The (001) surface of Ti5VN4 in Pmmm was studied in ML-r2SCAN, where its DFT-r2SCAN H2O adsorption energy equals -0.72 eV.

Within ML-RPBE, the (2 2 1) surface plane of MnCuMo2Ir10 in Pm-3n, cubic is found to have a C adsorption energy (RPBE) of 1.30 eV.